# Machine-learning estimates for possibly hypothetical materials

Q: What does ML-r²SCAN give for zinc tin diphosphide (ZnSnP₂) (I-42d)?
A: The phonon free energy at 298 K is -4 meV atom⁻¹.

Task: estimate the ML-r²SCAN result for TiCd2BiPtO8 (C2/m).
Answer: phonon free energy at 298 K 25 meV atom⁻¹

Q: What does ML-r2SCAN+rVV10 give for IrSeF (R3m)?
A: The phonon free energy at 298 K is -8 meV atom⁻¹.

Q: What does ML-r2SCAN+rVV10 give for AuSbHf (C2/c)?
A: The phonon free energy at 298 K is -55 meV atom⁻¹.

Task: estimate the ML-r2SCAN+rVV10 result for MgCaAs₂ (P1).
Answer: phonon free energy at 298 K -20 meV atom⁻¹

Q: What does ML-r²SCAN give for ordered Hf₀.₁₂₅Zr₀.₈₇₅Ru₃ (P4₂/n)?
A: The phonon free energy at 298 K is -22 meV atom⁻¹.

Q: What does ML-r²SCAN give for ordered Zn₂Sn₀.₅Si₀.₅ (R-3m)?
A: The phonon free energy at 298 K is -42 meV atom⁻¹.

Task: estimate the ML-r²SCAN result for thorium diphosphate (ThP₂O₇) (Cmcm).
Answer: phonon free energy at 298 K 63 meV atom⁻¹

Q: What does ML-r2SCAN+U give for In₂Mo₂O₇ (C222₁)?
A: The phonon free energy at 298 K is 36 meV atom⁻¹.

Q: What does ML-r2SCAN+rVV10 give for ordered Bi₂Te₂.₅Se₀.₅ (Cm)?
A: The phonon free energy at 298 K is -77 meV atom⁻¹.

Q: What does ML-r2SCAN+rVV10 give for Hg₃ZrTe₂Cl₆ (P2₁/c)?
A: The phonon free energy at 298 K is -57 meV atom⁻¹.

Q: What does ML-r²SCAN give for Ba₅Li₄Be₃Sb₂O₁₆ (Pm)?
A: The phonon free energy at 298 K is 39 meV atom⁻¹.

Q: What does ML-r²SCAN give for bismuth(III) fluoride (BiF₃) (Pnma)?
A: The phonon free energy at 298 K is -9 meV atom⁻¹.

Task: estimate the ML-r2SCAN+U result for Ca4Pm2BiMoO12 (Cmc21).
Answer: phonon free energy at 298 K 24 meV atom⁻¹

Q: What does ML-r²SCAN give for BaSnGe2O7 (C2)?
A: The phonon free energy at 298 K is 40 meV atom⁻¹.

Q: What does ML-r²SCAN give for BaCaAg2P2 (P-3m1)?
A: The phonon free energy at 298 K is -37 meV atom⁻¹.